Estimated by a model fitted to DFT

1. tetragonal MnPd(001)/orthorhombic bismuth metasilicate (110): ML-r2SCAN+rVV10 (remark: this method failed a lab check: work of separation) work of separation 1.8 J/m²
2. P4/mmm NbIr(100) on Fm-3m Ir(110): ML-r2SCAN+rVV10 work of separation 5.7 J/m²
3. hexagonal osmium(10-11)/cubic PdGa(110): ML-r2SCAN+rVV10 work of separation 4.2 J/m²
4. tetragonal magnesium fluoride (110)/tetragonal SrZnF4(101): ML-r2SCAN+rVV10 work of separation 1 J/m²
5. tetragonal tribarium silicate (112)/cubic aluminum antimonide (110): ML-r2SCAN+rVV10 work of separation 0.8 J/m²
6. trigonal AgScSe2(10-10)/cubic lithium iodide (110): ML-r2SCAN+rVV10 work of separation 0.4 J/m²
7. tetragonal Th2N2Te(101)/orthorhombic BaCu2S2(101): ML-r2SCAN+rVV10 work of separation 1.1 J/m²
8. cubic zinc telluride (100)/cubic magnesium phosphide (100): ML-r2SCAN+rVV10 work of separation 1 J/m²
9. hexagonal NdGa2(10-11)/cubic lithium oxide (111): ML-r2SCAN+rVV10 (remark: this method failed a lab check: work of separation) work of separation 0.7 J/m²
10. rhombohedral diyttrium carbide (0001)/rhombohedral RbLaO2(0001): ML-r2SCAN+rVV10 (remark: this method failed a lab check: work of separation) work of separation 0.3 J/m²
11. tetragonal TiAlN2(001) [rock salt (100)]/cubic silver(111): ML-r2SCAN+rVV10 work of separation 1.8 J/m²
12. Pm-3m LaPb3(111) on P-3m1 Zr5Te6(10-10): ML-r2SCAN+rVV10 work of separation 1 J/m²
13. I-4 Ti3Ge(110) on P6222 TaGe2(0001): ML-r2SCAN+rVV10 work of separation 3.4 J/m²
14. hexagonal molybdenum monocarbide (10-10)/cubic BaNbO3(100): ML-r2SCAN+rVV10 work of separation 2.8 J/m²
15. hexagonal Ti2AlN(0001)/orthorhombic nickel monoboride (110): ML-r2SCAN+rVV10 work of separation 4.9 J/m²
16. Al3Sc(111) on Ti-ended Ti2SC(0001) (211 MAX structure): ML-r2SCAN+rVV10 (remark: this method has passed no lab check, and failed one on pairs that react) work of separation 3.5 J/m²